Crystal  Symmetry  System  Theory  Remark  Result
W$_{29}$Te$_{31}$Se$_{40}$ glass (at.%)  -  -  ML-DFT-r2SCAN  a learned potential made the glass  static dielectric constant 15
film of Co$_2$B (101) (I4/mcm) on GaSe (0001) (P6$_3$/mmc)  -  -  ML-r2SCAN+rVV10 with HSE06 band edges  this method failed a lab check  electron barrier 0.5 eV
Nb-Co-Rh-W compound Nb$_3$Co$_4$Rh$_4$W  Amm2, No. 38  -  ML-DFT-r2SCAN  without LO-TO splitting  top optical phonon 279 cm⁻¹
strontium lithium calcium phosphide (Sr$_2$Li$_5$Ca$_3$P$_5$)  Pm, No. 6  T/K = 300  ML-r2SCAN+rVV10  -  isotopically pure lattice thermal conductivity 2.9 W/(m K)
Ba$_2$As$_2$Sn  Immm, No. 71  -  ML-DFT-r2SCAN  -  bulk modulus 39 GPa
ZrBe$_3$SiIr  Fmm2, No. 42  -  ML-DFT-r2SCAN  -  energy of formation -0.6 eV per atom
SrCa2Sn  Cmcm  (111) surface  ML-DFT-r2SCAN  -  work function 2.7 eV
calcium chromium oxide (CaCr$_2$O$_7$)  P2$_1$, No. 4  vacant Cr site  ML-r2SCAN with HSE06 band edges  further charges may be stable  transition level above valence band (+1/0) 2.2 eV